Crystal	Space group	Case	Functional	Remark	Result
CaZn7O8	P3m1	Na on Ca's site, in the growth that favours it most	ML-r2SCAN with HSE06 band edges	further charges may be stable	formation energy (EF = Eg/2) 0.25 eV
TlAl3As4	I-42m	temperature: 300	ML-DFT-r2SCAN	-	isotropic average of the lattice thermal conductivity tensor at room temperature without isotopic disorder (phonon Boltzmann equation, r2SCAN meta-GGA) 13.3 W/(m·K)
CaSn0.5Ti0.5O3/NaSbO3 heterojunction, (001) orientation, at the in-plane lattice constant of NdScO3	-	-	an ML model of a dielectric-dependent hybrid + SOC	this method failed a lab check	band offset VBM(CaSn0.5Ti0.5O3) − VBM(NaSbO3) 0.21 eV
InAsSb (Sb content 56.25%)/InAlAs (In content 31.25%) heterojunction, (110) orientation, at the in-plane lattice constant of InP	-	-	ML-HSE06 + SOC	this method failed a lab check	band offset VBM(InAs0.4375Sb0.5625) − VBM(In0.3125Al0.6875As) 1.14 eV
melt-quenched amorphous In15Te21S64	-	-	ML-r2SCAN+rVV10	a learned potential made the glass	Young's modulus E 22.0 GPa
LiIn2Al2As3Se2	I-4m2	-	ML-r2SCAN+rVV10	-	bulk elastic modulus 53 GPa
O impurity in Ta at T = 450 K	-	-	ML-DFT-r2SCAN	-	ΔG_seg at grain boundaries -1.41 eV
P-3m1 HfTe2(0001) on F-43m CdS(110)	-	-	ML-r2SCAN+rVV10 with HSE06 band edges	this method failed a lab check	n-SBH 0.57 eV
a-Fe64Hf22Si14	-	-	ML-DFT-r2SCAN	a learned potential made the glass	ΔEf -0.11 eV/atom
Np6Ga3SeS2	C2/m	-	ML-r2SCAN+rVV10	-	bulk elastic modulus 70 GPa
Li3CaCuN2	Imma	-	ML-DFT-HSE06	-	high-frequency dielectric constant 5.92
LuY2In3O9	P63cm	-	ML-DFT-HSE06	-	predicted band-gap energy 3.55 eV